Machine-learning estimates for possibly hypothetical materials (not first-principles results)

crystal & space group & method & remark & result \\
\hline
hexagonal WCo₇ & P-6m2, #187 & ML-r2SCAN & - & direction-averaged coefficient of linear thermal expansion (CLTE) at 300 K 12 ×10⁻⁶ K⁻¹ \\
amorphous Al38Si36Mo14B12 oxide & - & ML-r2SCAN with HSE06's shift & a learned potential made the glass; this method failed a lab check & estimated E_Tauc 4.4 eV \\
NaPbF6 & P-1 & ML-r2SCAN & - & hole effective mass mp* 15 mₑ \\
monoclinic NiRu₂Bi₄ & C2/m, #12 & ML-r2SCAN & - & plasma energy 3.4 eV \\